Learned estimates of DFT results for real and hypothetical materials (not first-principles results).

C7H13BrN2O in P-1 by ML-r2SCAN + SOC => spin-splitting coefficient αCB 0.0000 eV Å
CeSbO₂I in Cmcm by ML-r2SCAN + SOC => spin-splitting coefficient αCB 0.0000 eV Å
Ba₆RhP₂Cl₃ in C2/m by ML-r2SCAN + SOC => spin-splitting coefficient αCB 0.0000 eV Å
Rb₂LiVSe₄ in I4̄2m by ML-r2SCAN + SOC => spin-splitting coefficient αCB 0.0638 eV Å
Bi24V2O41 in C2 by ML-r2SCAN + SOC => spin-splitting coefficient αCB 0.3261 eV Å
K₂SrRaSb₂ in Pmc2₁ by ML-r2SCAN + SOC => spin-splitting coefficient αCB 0.1039 eV Å
Rb2LaNpO6 in Fm-3m by ML-r2SCAN + SOC => spin-splitting coefficient αCB 0.0000 eV Å
BaCa₅ZnS₇ in Cmcm by ML-r2SCAN + SOC => spin-splitting coefficient αCB 0.0000 eV Å
Sr7H14Pb7N10O6 in I4/m by ML-r2SCAN + SOC => spin-splitting coefficient αCB 0.0000 eV Å
(NH4)4(HMoOF3)(HMoSeO5F3)(SeO4) in P1 by ML-r2SCAN + SOC => spin-splitting coefficient αCB 0.0764 eV Å
SrSn2S3 in P-3m1 by ML-r2SCAN + SOC => spin-splitting coefficient αCB 0.0000 eV Å
YMg₆ScN₆ in P4̄3m by ML-r2SCAN + SOC => spin-splitting coefficient αCB 0.0167 eV Å
BeH₂ in P6₃/mmc by ML-r2SCAN + SOC => spin-splitting coefficient αCB 0.0000 eV Å
KHC₅O₄S₂ in P2₁/c by ML-r2SCAN + SOC => spin-splitting coefficient αCB 0.0000 eV Å
Cs₂MgThO₄ in P2/m by ML-r2SCAN + SOC => spin-splitting coefficient αCB 0.0000 eV Å
Cs₃La₂PuS₆ in C2/m by ML-r2SCAN + SOC => spin-splitting coefficient αCB 0.0000 eV Å